Calculated results with some random noise added

According to approximate HSE06, one Ti atom in place of a host Al atom directly beside the Zn-on-Al substitution in w-AlN has a binding energy of the neutral pair of 3.64 eV. According to approximate HSE06, the Lu_Hf-Y_Hf complex in baddeleyite-type HfO2 has an equilibrium binding energy at the conduction band's bottom of 0.08 eV. According to approximate HSE06, Fe replacing a Ga atom next to Si replacing a Ga atom in beta-Ga2O3 (C2/m) has a reaction energy gain for Fe_Ga(0) + Si_Ga(+1) → Fe_Ga–Si_Ga(+1) of 0.08 eV. According to approximate r2SCAN, the 0 state of the interstitial Mn atom in zinc-blende BAs (unpaired electrons: 3) has a rate-limiting migration barrier (in all three dimensions) of 1.78 eV. At the approximate HSE06 level, the oxygen vacancy paired with the oxygen vacancy in bixbyite Sc2O3 shows a defect-pair binding energy for v_O(0) + v_O(0) → v_O–v_O(0) of -0.19 eV. At the approximate r2SCAN level, As migration by the vacancy mechanism in InP (F-43m) (zinc-blende, on P's site, paired with a vacancy of P, charge -1) shows a migration enthalpy (in all three dimensions) of 2.35 eV. At the approximate HSE06 level, diffusing S interstitials [0] in SiC (P63mc) (4H) shows a rate-limiting migration barrier (within the (0 0 1) plane) of 1.33 eV. At the approximate HSE06 level, substitutional P on the Ge sublattice next to a H interstitial in alpha-Ge shows a binding energy with pair and constituents neutral of 1.49 eV. At the approximate HSE06 level, a carbon atom at an interstitial site beside arsenic in place of one carbon atom in diamond shows a Fermi-level-dependent binding energy at mid-gap of 2.84 eV. At the approximate HSE06 level, Be on interstitial sites carrying total charge +2 in cubic BN shows a long-range migration barrier (in all three dimensions) of 1.78 eV. At the approximate HSE06 level, the C_Si-V_Si complex in silicon shows an energy released by the reaction C_Si(0) + v_Si(-1) → C_Si–v_Si(-1) of 0.31 eV. According to approximate HSE06, a nearest-neighbor pair of a Be vacancy and a vacant Be site in wurtzite BeO (P63mc) (remark: v_Be–v_Be(-4) may not be converged; v_Be–v_Be can rearrange into a lower defect) has a stabilization energy of the pair in v_Be(-2) + v_Be(-2) → v_Be–v_Be(-4) of -2.15 eV. According to approximate HSE06, a vacancy on the O site next to a V_Zr vacancy in ZrSiO4 (I41/amd) (remark: the host may rearrange around v_Zr(0)) has a binding energy (positive if they attract) (between neutral defects) of 6.5 eV. At the approximate HSE06 level, Zr substituting for In next to a vacancy left by a missing In atom in c-In2O3 (remark: Zr_In–v_In(+2) can rearrange into a lower defect; the host may rearrange around Zr_In–v_In(+2); the host may rearrange around v_In(+1)) shows a charge-conserving binding energy for Zr_In(+1) + v_In(+1) → Zr_In–v_In(+2) of 0.14 eV. At the approximate r2SCAN level, He migration by the interstitial mechanism in NiSi2 (Fm-3m) (fluorite-type) shows a migration barrier (in all three dimensions) of 3.5 eV. At the approximate HSE06 level, Cl on S's site next to Cl on S's site in 2H-MoS2 (P63/mmc) (remark: at or just beyond a band edge in HSE06) shows a 0/-1 level, VBM-referenced of 1.41 eV. At the approximate HSE06 level, the nearest-neighbour pair of O at an interstitial site and an interstitial O atom in α-Al2O3 (R-3c) shows a binding energy (positive if they attract) (between neutral defects) of 0.45 eV. According to approximate HSE06, Te on the As site next to an extra, interstitial H atom in zinc-blende AlAs (F-43m) has a charge-neutral pair binding energy of 2.3 eV. According to approximate HSE06, C at an O site next to N in place of one O atom in alpha-quartz SiO2 (P3221) (remark: C_O–N_O(-3) may not be converged) has a fixed-charge binding energy (q = -3) of -1.19 eV. At the approximate HSE06 level, phosphorus in place of one tellurium atom paired with phosphorus at a tellurium site in sphalerite-type CdTe shows an energy gain upon P_Te(-1) + P_Te(-1) → P_Te–P_Te(-2) of -0.32 eV. According to approximate HSE06, Sn occupying one In site in the first coordination shell of W on the In sublattice in InGaZnO4 (P2/m) (an ordered alloy) (remark: at or just beyond a band edge in HSE06) has a transition level above valence band (+2/+1) of 3.23 eV. At the approximate r2SCAN level, P atom at an interstitial site in charge state -1 in bixbyite Y2O3 shows a diffusion barrier (in all three dimensions) of 0.86 eV. At the approximate HSE06 level, Si substituting for Hf and W substituting for Hf on neighbouring sites in HfZrO4 (Pc) (an ordered alloy) (remark: some electrons of Si_Hf–W_Hf(-3) may be the host's own) shows a CBM-referenced depth of ε(-1/-3) of 0.27 eV. According to approximate HSE06, C on O's site next to N on O's site in monoclinic ZrO2 (remark: C_O–N_O(+7) may not be converged; C_O(+6) may not be converged; a level of C_O–N_O may be missing) has a binding energy (positive if they attract) (C_O(+6) + N_O(+1) → C_O–N_O(+7)) of 0.17 eV.